| Formula | Space group | System | Method | Result |
|---|---|---|---|---|
| Na3CuNb2Ir2O12 | P-1 | (001) surface | an ML model of the study of adsorption in HSE06+D4 (starting from r2SCAN's structures) | energy of adsorption of hydrogen from D4-corrected HSE06 -1.6 eV |
| Ir(111) on Ta2O5(100) (B-type pentoxide structure) | - | - | ML-r2SCAN+rVV10 with HSE06 band edges | ΦBn 1.3 eV |